Neural-network predictions:

## NaCl-type ThP(100) on a cubic SrO(100) substrate
ML-r²SCAN+rVV10 with HSE06 band edges results
remark: this method failed a lab check
n-type Schottky barrier height: 0.76 eV

## cesium lead iodide dibromide [Pnma], (001) slab
ML-r²SCAN+rVV10 results
surface energy per unit area: 0.23 J m-2

## Co8Ru8F47 [Pma2]
ML-HSE results
optical permittivity ε_opt: 2.84

## Cd(0001) on SiO2(111) (α-cristobalite structure)
ML-r²SCAN+rVV10 with HSE06 band edges results
n-type Schottky barrier height: 4.55 eV